The numbers that follow are not calculations or measurements: all are machine-learned estimates of what the specified method would give. Some random noise has been added.

The binding energy (cost of moving the two defects far apart, all species neutral) that ML-predicted HSE06 assigns to the defect formed when a vacant Te site captures a single Na adatom in 1L MoTe2 is 1.4 eV.
Density functional theory with ML-predicted HSE06 puts the E_b (neutral pair from neutral constituents, energy cost of separating the pair) for the Cr_i-O_i associate in bromellite (BeO) at about 5.07 eV.
Note on N on O's site next to interstitial Ni in theta-Al2O3 (C2/m): binding energy (positive if they attract) (between neutral defects) with ML-predicted HSE06 is 4.0 eV.
[ML-predicted HSE06] The E_bind (> 0 is attractive) for neutral pair from neutral constituents for H on O's site next to P on O's site in Si2N2O (Cmc21) is 0.7 eV.
For the nearest-neighbour pair of substitutional P on the S site and an adsorbed Nb atom in 1L MoS2, the ML-predicted HSE06 defect-pair binding energy (all species neutral, positive for attraction) is 1.5 eV.
For an interstitial Nb atom adjacent to an interstitial vanadium atom in orthorhombic HfO2 (Pca2_1), the binding energy (neutral pair from neutral constituents, positive if bound) at the ML-predicted HSE06 level of theory is 1.3 eV.
For a vacancy of Ti next to Sb on Ti's site in anatase TiO2 (I41/amd), the binding energy Eb (neutral pair from neutral constituents, positive = bound) expected from ML-predicted HSE06 is about 3.5 eV.
ML-predicted HSE06 binding energy of the complex for neutral defects (positive if bound) for a defect pair of a S vacancy and substitutional Zn on the W site in 2H-WS2 (P6_3/mmc): 1.4 eV.
Within the ML-predicted HSE06 approximation, the pair binding energy (neutral pair from neutral constituents, positive means attraction) for a Ni–Be defect pair (Ni<sub>i</sub>–Be<sub>Ga</sub>) in GaSb-I takes the value 0.90 eV.
